Estimates for ideal, clean interfaces

When YAg(100) (Pm-3m) grown on Ca2SiO4(100) (Pnma) is calculated with estimated r²SCAN+rVV10 (remark: this method failed a lab check: work of separation), the work of separation W_sep is 1.1 J m-2.
We ran estimated r²SCAN+rVV10 on HfSi2(021) (Cmcm) grown on Al(111) (Fm-3m) and found that its work of separation W_sep is 2 J m-2.
When Cu6Sn5(001) (C2/c) grown on LuMg(110) (Pm-3m) is calculated with estimated r²SCAN+rVV10, the work of separation W_sep is 2.6 J m-2.
When ScSi(010) (Cmcm) grown on HfO2(110) (Fm-3m) is calculated with estimated r²SCAN+rVV10 (remark: this method failed a lab check: work of separation), the work of separation W_sep is 2.2 J m-2.
We ran estimated r²SCAN+rVV10 on Ir4Si5(100) (P2_1/m) grown on PtSn(10-10) (P6_3/mmc) and found that its work of separation W_sep is 1.9 J m-2.
When Fm-3m ScS(100) on Pnma Sr3GeO(010) is calculated with estimated r²SCAN+rVV10 (remark: this method failed a lab check: work of separation), the work of separation W_sep is 0.9 J m-2.
We ran estimated r²SCAN+rVV10 on Pm-3m ThRh3(110) on P4/nmm AgLaOS(001) (remark: this method failed a lab check: work of separation) and found that its work of separation W_sep is 2.5 J m-2.
We ran estimated r²SCAN+rVV10 on CaZn2As2(10-11) (P-3m1) grown on CuSbS2(001) (Pnma) and found that its work of separation W_sep is 0.6 J m-2.
When Zr2Si(101) (I4/mcm) grown on PtSb(10-11) (P6_3/mmc) is calculated with estimated r²SCAN+rVV10, the work of separation W_sep is 3.4 J m-2.
We ran estimated r²SCAN+rVV10 on PbI2(0001) (P6_3mc) [4H polytype] grown on BiOBr(001) (P4/nmm) and found that its work of separation W_sep is 0.2 J m-2.
We ran estimated r²SCAN+rVV10 on YSi2(101) (I4_1/amd) grown on MgNb2O6(100) (Pbcn) (remark: this method failed a lab check: work of separation) and found that its work of separation W_sep is 1.7 J m-2.
When MnO(100) (Fm-3m) grown on Pr2O2Te(103) (I4/mmm) is calculated with estimated r²SCAN+rVV10, the work of separation W_sep is 0.9 J m-2.